According to ML-r2SCAN+U and HSE06, Fe2La2O7Ra (I4/mmm, #139) has an ε_inf of 4.94. According to ML-r²SCAN, non-crystalline (Ta2O5)0.274(SiO2)0.497(MgO)0.166(TiO2)0.064 (remark: a learned potential made the glass) has an estimated band gap (tail states included) of 3.57 eV. At the ML-r2SCAN+rVV10 level, Cmcm ZrSi2(010) on Pnma SrIn2O4(100) (remark: this method failed a lab check) shows an ideal work of separation of 2.66 J/m2. At the ML-r²SCAN level, BaAg2Al5 (Immm) shows a ρ(300 K) of 15.0 μΩ·cm. At the ML-r²SCAN level, CaIn on amorphous HfO2 with 4.5 O/nm² between them (remark: a learned potential made the glass) shows an unrelaxed W_sep of 3.18 J/m2. According to ML-r²SCAN, PdAg5 (Immm) has an average linear thermal expansion coefficient at 300 K of 18.1 10⁻⁶/K. According to ML-r2SCAN with HSE06 band edges, a substitutional Ba impurity at the Y site in GeO8Y4 (Pnma, #62) (in the growth that favours it most) (remark: further charges may be stable) has a formation energy (E_F = E_g/2) of 0.90 eV. At the ML-r²SCAN level, Zn3SnTe2F6 (C2) shows a shear modulus of 18.2 GPa. At the ML-r²SCAN level, PtIn6Ga2O8 (Fm-3m) shows a r2SCAN high-frequency relative permittivity of 6.75. At the ML-HSE level, the (110) surface of CoCr4MnO8 (F-43m, #216) (from the bulk band edges) shows a VBM depth below vacuum of 5.98 eV. According to ML-r2SCAN+U, Mg and Ni on each other's sites in BaMgNiF6 (P-31c) (charge: 0) has an E_f (close antisite pair) of -0.13 eV. According to ML-r2SCAN+rVV10 with HSE06 band edges, an α-BaCu2Se2(100)/rhombohedral InSe(0001) stack has a valence band offset ΔE_v (positive if lower in InSe) of 0.83 eV. According to ML-GGA-PBEsol, CoMnSi4Y4 (P2_1/m, #11) has a ρ(300 K) of 151 μΩ·cm. According to ML-r2SCAN+rVV10 with HSE06 band edges, monolayer phosphorene on Cr(110) (remark: this method failed a lab check) has a Φ_Bn of 0.63 eV. According to ML-r2SCAN with HSE06 band edges, the K vacancy in K3Ge(OH)S3·H2O (P-1, #2) (remark: further charges may be stable) has a transition level ε(1-/0) measured from the VBM of 1.18 eV. At the ML-r²SCAN level, Ga4Mg2O15Si2V2 (P-1, #2) shows a r2SCAN high-frequency relative permittivity of 3.61. According to ML-r2SCAN+rVV10, Br8Ca2PbSr (P2/m, #10) has an effective mass of a hole (m*_h) of 1.54 m_0. According to ML-GGA-PBEsol, the (001) surface of Lu2O6Sr3 (I4/mmm, #139) has a VBM depth below vacuum of 4.47 eV. According to ML-r2SCAN with HSE06 band edges, a substitutional F impurity at the Se site in BiLiSe2 (R-3m, #166) (in the growth that favours it most) (remark: further charges may be stable) has a formation energy (E_F = E_g/2) of 0.91 eV. According to ML-r²SCAN, a neutral Al vacancy in Fe3AlC (R-3m) (Al-rich) has a defect formation enthalpy ΔH_f of 2.66 eV. At the ML-r2SCAN+rVV10 level, the (010) surface of AgKAt2 (P-1) shows a VBM depth below vacuum of 5.32 eV. At the ML-r²SCAN level, the a-SiO2/a-HfO2 interface with Ag–Ce oxide interlayer (cation ratio 75:25) (remark: a learned potential made the glass; this method failed a lab check; the HfO2 is largely crystalline) shows a shift in threshold voltage of -0.783 V. At the ML-r2SCAN+rVV10 level, non-crystalline (TiO2)0.74(ZrO2)0.26 (remark: a learned potential made the glass) shows a gravimetric density of 4.39 g/cm3. According to ML-r²SCAN, the (332) surface of AlCuTi4 (I422, #97) has an electron work function of 4.03 eV. According to ML-r2SCAN+rVV10 with HSE06 band edges, a SiO2(110) (I-42d)/tetragonal K2PdCl4(100) stack has a valence band offset ΔE_v (positive if lower in K2PdCl4) of -3.10 eV. At the ML-r²SCAN level, AgIr2SrZn (I-4m2, #119) shows an estimated electronic band gap of 0.00 eV. According to ML-r²SCAN, AgCd2InS4 (I-42m) (temperature: 300) has an average lattice thermal conductivity κ_L at 300 K without isotope scattering (Boltzmann transport equation, r2SCAN) of 2.18 W m-1 K-1. At the ML model of a learned potential level, non-crystalline As48Te11Se41 (at.%) shows a specific mass of 4.48 g/cm3. At the ML-r²SCAN level, La4AuSn3 (Pmm2) shows a bulk modulus of 59 GPa. According to ML-r2SCAN+rVV10 with HSE06 band edges, monolayer PdSe2 on Al(111) (remark: this method failed a lab check) has a Φ_Bn of 0.93 eV. At the ML-r²SCAN level, Bi2Ca3O8Sr3 (P-1, #2) shows an estimated electronic band gap of 0.24 eV. At the ML-r2SCAN+rVV10 level, P4/nmm NdOBr(001) on Pn-3m Cu2O(110) (remark: this method failed a lab check) shows an ideal work of separation of 0.50 J/m2.